# Learned estimates of DFT results for real and hypothetical materials (not first-principles results)

compound & symmetry & system & functional & remark & result \\
\hline
orthorhombic AlGaO3 & Pna2_1 & Ti substituting for Al & ML-HSE & further charges may be stable & (0/+) defect level above the top of the valence band 4.08 eV \\
Sb-doped Cu at 700 K & - & - & ML-r²SCAN & - & grain-boundary segregation free energy ΔG_seg -0.72 eV \\
trigonal CuTl4U2Rb3Br15 & P3m1 & - & ML-r²SCAN+rVV10 & - & incompressibility 16.2 GPa \\
Sr3Ca3Ir2RuO12 & C2/m & - & ML-r²SCAN & - & predicted bandgap energy 0.00 eV \\
tetragonal Lu3LaRb2Te7 & I422 & (100) facet & ML-r²SCAN & - & ionization potential (IP) 4.82 eV \\
GaSb/Zn0.1875Cd0.8125S0.625Te0.375 on InP(001) & - & - & ML-HSE06+SOC & this method failed a lab check & band offset VBM(GaSb) − VBM(Zn0.1875Cd0.8125S0.625Te0.375) 1.26 eV \\
AlAs0.25P0.6875Sb0.0625/In0.25Ga0.75As on GaAs(001) & - & - & ML-HSE06+SOC & this method failed a lab check & band offset VBM(AlAs0.25P0.6875Sb0.0625) − VBM(In0.25Ga0.75As) -0.69 eV \\
a-Si62S34Te4 & - & - & ML-r²SCAN+rVV10 & a learned potential made the glass & formation energy per atom -0.19 eV atom⁻¹ \\
MgO(110) with a Ta(110) overlayer & - & - & ML-r²SCAN+rVV10 with HSE06 band edges & - & Schottky barrier height for electrons 2.35 eV \\
GdSF & P4/nmm & (101) surface, from the bulk band edges & ML-r²SCAN & - & ionization potential (IP) 6.37 eV \\
a-Ge36As10Ga17S37 & - & - & ML-HSE & a learned potential made the glass & predicted gap without tail states 1.90 eV \\
monoclinic Hf3Gd2N6 & C2/m & (10-1) facet & ML-r²SCAN & - & ionization potential (IP) 3.81 eV \\
ML PtS2 supported on ZrSiS & - & - & ML-r²SCAN+rVV10 & - & unrelaxed work of separation W_sep 0.28 J/m2 \\
monoclinic Hf2BiSe4 & C2 & (001) facet & ML-r²SCAN+rVV10 & - & surface energy γ 0.26 J/m2 \\
a-Si0.63Al0.34B0.03O1.459N0.237 & - & - & ML-r²SCAN with HSE06's shift & a learned potential made the glass; this method failed a lab check & predicted band gap energy by the Tauc method 5.99 eV \\
PdGa5 on Si(001), with segregated Be & - & - & ML-r²SCAN & - & interfacial energy 0.66 J/m2 \\
orthorhombic Al6Sc5Y & Immm & (121) facet & ML-r²SCAN & - & electron work function 3.72 eV \\
orthorhombic CuNaO & P2_12_12 & at T = 300 K & ML-r²SCAN & - & monoisotopic lattice thermal conductivity 3.3 W/mK \\
triclinic Al3Co2Mg & P-1 & - & ML-r²SCAN & - & incompressibility 110 GPa \\
orthorhombic MoSi3 & Fddd & - & ML-r²SCAN & - & incompressibility 183 GPa \\
tetragonal Cu4YP3 & P4/mmm & - & ML-r²SCAN+rVV10 & - & elastic shear modulus 55 GPa \\
orthorhombic CrTlSi4Se2S4 & Cmcm & - & ML-HSE & - & ε∞ 6.51 \\
Pt(111) on MoSi2(110) (molybdenum disilicide structure) & - & - & ML-r²SCAN+rVV10 & this method failed a lab check & ideal work of separation (W_sep) 4.66 J/m2 \\
WSi2(101) [I4/mmm]/PtF4(010) [Fdd2] & - & - & ML-r²SCAN+rVV10 with HSE06 band edges & this method failed a lab check & Schottky barrier height for electrons 1.25 eV \\
Ca3BN3(110) [P4/mmm] with a BaF2(111) [Fm-3m] overlayer & - & - & ML-r²SCAN+rVV10 & this method failed a lab check & separation work 0.67 J/m2 \\
hexagonal YBaGe4N7 & P6_3mc & - & ML-r²SCAN & - & r2SCAN electronic dielectric constant 5.54 \\
triclinic BaAsF6 & P-1 & - & ML-r²SCAN+U and HSE06 & - & εs 10.1 \\
In0.25Al0.1875Ga0.5625As/In0.625Al0.375As on GaAs(001) & - & - & ML-HSE06+SOC & this method failed a lab check & band offset CBM(In0.625Al0.375As) − CBM(In0.25Al0.1875Ga0.5625As) -0.03 eV \\
amorphous Y0.6Mg0.4O1.3 on InGaSb2 & - & - & ML-r²SCAN with hybrid band edges & a learned potential made the glass; this method failed a lab check & band offset CBM(Y0.6Mg0.4O1.3) − CBM(InGaSb2) 2.71 eV \\
Ti5Si3 on AlN(10-10) & - & - & ML-r²SCAN with HSE06 band edges & this method failed a lab check & Schottky barrier height for electrons 2.40 eV \\
hexagonal ZnNi3As2 & P6/mmm & - & ML-r²SCAN & - & incompressibility 139 GPa \\
fcc strontium & - & isolated Sn impurity & ML-r²SCAN & - & enthalpy of dissolution of the solute from its elemental form -1.28 eV \\